Estimated by a model fitted to DFT

compound  space group  system  functional  remark  trap level E<sub>t</sub> − E<sub>v</sub> (-1/0) [eV]
monoclinic ZnGaInO<sub>4</sub>  P2/m  V<sub>Ga</sub>–Na<sub>Ga</sub> pair, ordered arrangement of the alloy atoms  ML-predicted HSE06 hybrid DFT  shallow levels aren't counted  1.22